These notes report only estimates from a machine-learned model of what the named methods would give, not calculations or measurements. Some random noise has been added.

With the estimated r2SCAN functional, the interfacial work of separation (both surfaces relaxed, impurity retained by the one that binds it more strongly) for Au(001) on zircon-type HfSiO4(100) with 8.9e14 O atoms per square centimetre between them (remark: not checked against measurements) works out to 0.4 J/m².
For the relaxed separation energy per unit area of the Ir(111)-on-fluorite-type CeO2(111) interface carrying Cl at 10.1 atoms per nm² (remark: not checked against measurements), estimated r2SCAN yields about 0.2 J/m².
Going by estimated r2SCAN, the energy of segregation (dopant at the optimal interface site minus dopant in the semiconductor) for B on a host lattice site at the interface of LaIr2 on Ge(001) (remark: an idealized interface) should be -0.7 eV.
The estimated HSE06 functional places the neutral-interstitial binding energy for the defect in Si made by adding the Pd_i defect to the vacancy-centred Mg4V cluster at 2.86 eV.
Note on interstitial Pd at the ErSi/SiGe(001) interface (remark: an idealized interface): interface segregation energy with estimated r2SCAN is -2.8 eV.
We consider P occupying one Ce site paired with the Cl_i defect at nearest-neighbour distance in fluorite CeO2 (remark: all defects neutral), for which the estimated HSE06 pairwise binding energy is 4.00 eV.
Modelling a pair of adjacent defects in germanium comprising Fe at a site normally held by Ge and an interstitial Na atom (remark: all defects neutral) with estimated HSE06, one finds that the pairwise binding energy is 1.23 eV.
For reference, the estimated r2SCAN relaxed work of separation (cost per unit area of detaching the film, with the impurity on the more favourable face) for a film of Ga(010) on MgF2(100) (rutile structure) with Mg at 0.73 monolayer coverage at the interface (remark: not checked against measurements) is 0.5 J/m².
For a system consisting of a defect pair in rutile SnO2 with Fe at an interstitial site next to the Br_O substitutional defect, the estimated HSE06 pair stabilization energy (energy saved by combining two neutral defects into a neutral complex) is about -0.3 eV.
The estimated r2SCAN result for the segregation energy (negative when the best interface site is more stable than a site inside the semiconductor) of the Hf interstitial placed at the PtGe-on-Si(001) interface (remark: an idealized interface) is -3.53 eV.
The estimated r2SCAN number for the work of adhesion (energy per area to part the interface into relaxed surfaces, leaving the impurity where the energy is lower) of a layer of V(110) on a substrate of paratellurite-type TeO2(101) with Mn at a coverage of 0.79 ML sandwiched between them (remark: not checked against measurements) is 3.3 J/m².
This section concerns an interface holding S at 12.5 atoms per nm² between K(110) and YB6(111) (calcium hexaboride structure) (remark: not checked against measurements), whose work of separation (relaxed separated slabs minus the joined interface, per unit area, with the impurity on its preferred side) in estimated r2SCAN is about 0.64 J/m².
Here the work of separation (relaxed, with the impurity staying on whichever surface gives the lower energy) for the Tl(0001)/B-ended aluminium diboride-type TaB2(0001) junction incorporating 1.2e15 Si atoms per square centimetre (remark: not checked against measurements) is given by estimated r2SCAN as about 0.6 J/m².
In this work, the interfacial segregation energy for an extra Pt atom between lattice sites sitting between the Be film and the SiGe(001) surface (remark: an idealized interface) at the estimated r2SCAN level is about -2.8 eV.
[estimated HSE06] The binding energy for substitutional P on the S site immediately neighbouring Si at a site normally held by S in ZnS (remark: all defects neutral) is 1.5 eV.
Estimated r2SCAN predicts the segregation energy (negative when the best interface site is more stable than a site inside the semiconductor) for a substitutional Al atom in the interfacial region of IrGa/Si(110) (remark: an idealized interface) to be -2.29 eV.
